According to ML-r2SCAN+rVV10 with HSE06 band edges, hexagonal Mg (0001)/rhombohedral Ga2O3 (01-12), fit 2 (remark: this method failed a lab check) has an electron injection barrier of 0.4 eV.
At the ML-r2SCAN+U level, monoclinic Hg2VO4 in #14 (remark: without LO-TO splitting) shows a highest phonon wavenumber at q = 0 (without LO–TO splitting) of 903 1/cm.
At the ML-DFT-r2SCAN level, trigonal La4Sc9Bi3B8O36 in #164 shows a lattice contribution to the thermal conductivity at 300 K (directional average, single isotope per element, r2SCAN + BTE) of 2.1 W/m-K.
According to ML-DFT-r2SCAN, rhombohedral HfNb3S6 in #148 (temp. 300 K) has a κ_lat without phonon-isotope scattering of 8 W/m-K.